Surrogate-model predictions for possibly hypothetical materials (not first-principles results):

crystal; space group; functional; estimated band-gap energy [eV]
Na2YLaSe4; Imm2; ML-hybrid DFT (HSE06); 2.60